Read every value below as a machine-learned estimate of what the stated method would give, not as a calculation or measurement. Some random noise has been added.

In surrogate r²SCAN, the separation energy per unit area (after relaxation, impurity kept on the side that minimizes the energy) associated with the Cu(001)/polar orthorhombic hafnia-structured HfO2(110) interface with 2.7e14 atoms/cm² of Cl (remark: not checked against measurements) is about 0.4 J/m^2.
For the Rh(111)-on-IrO2(101) interface carrying B at an areal density of 4.1 nm^-2 (remark: not checked against measurements), surrogate r²SCAN gives the work of separation (relaxed separated slabs minus the joined interface, per unit area, with the impurity on its preferred side) as about 2.3 J/m^2.
The entry for the Ru(0001)-on-LaAlO3(10-14) interface carrying H impurities at 9.9e14 cm⁻² (remark: not checked against measurements) records the surrogate r²SCAN relaxed work of separation (impurity left on the energetically preferred surface) as about 0.4 J/m^2.
For the relaxed separation energy per unit area for the interface between Cr(110) and TiB(101) containing N at 1/2 monolayer coverage (remark: not checked against measurements), the surrogate r²SCAN value is about 3.7 J/m^2.
The entry for an overlayer of Rh(111) on O-terminated PtCoO2(0001) with Al at a coverage of 0.43 ML at the buried interface (remark: this method has passed no lab check, and failed one on pairs that react) records the surrogate r2SCAN+rVV10 relaxed adhesion energy (work per area to split the interface, minimized over which surface keeps the impurity) as about 4.2 J/m^2.
For the NiAl(110)/Sc-terminated ScB2(11-21) stack with Ti at 8.4 atoms per nm² between the layers (remark: this method has passed no lab check, and failed one on pairs that react), the interfacial work of separation (both surfaces relaxed, impurity retained by the one that binds it more strongly) at the surrogate r2SCAN+rVV10 level of theory is 3.5 J/m^2.
We consider a film of Os(0001) on rutile-structured GeO2(110) with a sheet density of 7.0e14 F atoms per cm² at the interface (remark: not checked against measurements), for which the surrogate r²SCAN relaxed separation energy per unit area is 1.0 J/m^2.
In this work, the relaxed separation work (lower of the values for leaving the impurity on the film or on the substrate) for Au(111) deposited over O at 2/3 monolayer coverage on Sr-terminated SrVO3(001) (remark: not checked against measurements) at the surrogate r²SCAN level is 1.0 J/m^2.
